Predictions of a model fitted to DFT for real and hypothetical materials:

LaMg$_{5}$Zn$_{4}$BiPt$_{2}$ (space group P4/mmm) by ML-DFT-r2SCAN → predicted band gap 0.00 eV
Gd$_{4}$Zr$_{3}$O$_{12}$ (space group P$\bar{1}$), at 300 K by ML-DFT-r2SCAN → isotopically pure lattice thermal conductivity 5.4 W/(m K)